Machine-learning estimates, not calculations

Q: What does ML-HSE06 give for the F_O-Ge_Si complex in orthorhombic Si2N2O?
A: The energy gain upon F_O(-1) + Ge_Si(-2) → F_O–Ge_Si(-3) is -0.19 eV.

Task: estimate the ML-estimated HSE06 result for Fe substituting for Al and one Mg atom in place of a host Al atom side by side in α-Al2O3.
Answer: pair binding energy (Fe_Al(-1) + Mg_Al(-1) → Fe_Al–Mg_Al(-2)) -0.41 eV

Q: What does estimated HSE06 give for a single As atom replacing In immediately neighbouring the Zn_In substitutional defect in zinc-blende InP?
A: The complex binding energy, As_In(0) + Zn_In(-1) → As_In–Zn_In(-1) is 0.06 eV.

Task: estimate the surrogate HSE06 result for aluminum substituting for indium paired with a scandium atom occupying an indium site in bixbyite In2O3 in Ia-3.
Answer: binding energy (positive if they attract) (Al_In(+1) + Sc_In(0) → Al_In–Sc_In(+1)) 0.15 eV

Task: estimate the ML-estimated HSE06 result for one N atom in place of a host Si atom immediately neighbouring the H interstitial in 4H-SiC.
Answer: energy released by the reaction N_Si(+1) + H_i(-1) → N_Si–H_i(0) 2.37 eV

Q: What does ML-predicted HSE06 give for the Na_Hf substitutional defect with C occupying one Zr site as its nearest neighbour in HfZrO4 in Pc (an ordered alloy)?
A: The fixed-charge binding energy (q = 0) is 1.75 eV.

Q: What does ML-HSE06 give for the 1NN complex of a single O atom replacing N with one Ga atom in place of a host B atom in BN in F-43m?
A: The E_B (neutral) is 1.76 eV.

Task: estimate the estimated HSE06 result for the Ni interstitial adjacent to Sn at a site normally held by Ga in β-Ga2O3.
Answer: complex binding energy with E_F at the conduction band's bottom 0.08 eV

Task: estimate the ML-predicted HSE06 result for one Ta atom in place of a host Ga atom directly beside a single Zr atom replacing Ga in zinc-blende GaP.
Answer: binding energy in the neutral charge state 0.44 eV

Q: What does surrogate HSE give for a complex of a C dopant on a Ga site and a vanadium interstitial defect in hexagonal GaN?
A: The E_bind (positive if bound) for C_Ga^+ + vanadium_i^0 + e⁻ -> (C_Ga–vanadium_i)^0 is 2.49 eV.

Task: estimate the ML-HSE06 result for Sr on the In sublattice directly beside substitutional S on the As site in CuAu-I ordered InGaAs2 in P-4m2 (an ordered alloy).
Answer: complex binding energy with E_F at mid-gap 0.68 eV

Q: What does estimated HSE06 give for Be on Ga's site next to I on As's site in zinc-blende GaAs?
A: The binding energy (positive if they attract) (Fermi level at the valence band's top) is 0.85 eV.

Task: estimate the ML-predicted HSE06 result for interstitial hydrogen beside aluminum in place of one indium atom in crystalline InGaZnO4, with Ga and Zn ordered in rows.
Answer: Fermi-level-dependent binding energy at the valence band's top 0.12 eV

Task: estimate the surrogate HSE06 result for Mn at an interstitial site and a single C interstitial on neighbouring sites in diamond (C).
Answer: binding energy (positive if they attract) (between neutral defects) 5.68 eV

Task: estimate the estimated HSE06 result for the C_i defect immediately neighbouring a vacancy on the Sr sublattice in tetragonal SrTiO3.
Answer: binding energy (Fermi level at the host's own trapped hole's level) 1.8 eV

Task: estimate the surrogate HSE06 result for substitutional As on the Ti sublattice next to Ni on the Ti site in anatase TiO2 in I41/amd.
Answer: neutral-state association energy 2.19 eV